Estimates only: a machine-learned model predicted what each named method would give, and no value below is a calculation or measurement. Some random noise has been added.

In surrogate r2SCAN, the segregation energy (final minus initial energy as the dopant leaves the semiconductor interior for the best interface site) associated with a single C atom replacing Si placed at the Ag3Sn-on-Si(001) interface (remark: an idealized interface) is -0.35 eV.
Applied to one F atom in an interstitial position at the junction of Ir2Si and Ge(110) (remark: an idealized interface), surrogate r2SCAN gives the interfacial segregation energy as about -1.7 eV.
Note on one S atom in place of a host Si atom at the interface of ZrSi2 (C49) on Si(110) (remark: an idealized interface): dopant segregation energy (positive if the dopant prefers the semiconductor interior to every interface site) with surrogate r2SCAN is -2.0 eV.
In this work, the minimum segregation energy (interface minus semiconductor interior, at the most favourable site) for substitutional S on the Si site at the junction of WSi2 and SiGe(001) (remark: an idealized interface) at the surrogate r2SCAN level is about -2.5 eV.
We consider the Au_i defect at the junction of YB2 and Si(111) (remark: an idealized interface), for which the surrogate r2SCAN interface segregation energy is -1.9 eV.
Here the energy of segregation (dopant at the optimal interface site minus dopant in the semiconductor) for one Co atom in an interstitial position at the interface between BaGe and Si(001) (remark: an idealized interface) is given by surrogate r2SCAN as -1.17 eV.
Note that the surrogate r2SCAN interfacial segregation energy (energy at the preferred interface site, taking the semiconductor interior as zero) for substitutional Te at the boundary between Si(001) and a film of BaSi (remark: an idealized interface) is -3.52 eV.
